Learned estimates of DFT results for materials that may not exist:

According to ML-DFT-HSE06, nickel replacing magnesium in Hg₃Be₂Mg₆Se₆S₅ (P4̄m2) (remark: further charges may be stable) has an ε(0/-) − Ev of 1.8 eV.
At the ML-r²SCAN+rVV10 with HSE06 band edges level, magnesium replacing indium in In₂AgPSe₂ (I4̄m2) (remark: further charges may be stable) shows an ε(0/-) − Ev of 0.0 eV.
According to ML-DD-RSH-CAM, N on O's site in Rb2CoNp3O12 (R-3m) (remark: further charges may be stable) has an ε(0/-) − Ev of 2.8 eV.
At the ML-DFT-HSE06 level, nitrogen replacing sulfur in Cu₂BaGeS₄ (P3₁21) (remark: further charges may be stable) shows an ε(0/-) − Ev of 0.7 eV.